Machine-learning estimates (not first-principles results).

compound, space group, functional, result
CsSi3Bi4Au4, "I-43d, No. 220", ML-r2SCAN+rVV10, phonon free energy at 1000 K -523 meV atom⁻¹
SbPt, "C2/m, No. 12", ML-r2SCAN, volume per atom 21.4 Å3/atom
Cr3VIr12, "P4/mmm, No. 123", ML-r2SCAN, total magnetic moment per atom 0.235 μB/atom
YZrMnRh2O9, "R-3m, No. 166", ML-r2SCAN+U, bandwidth of hyperbolic dispersion 0.000 eV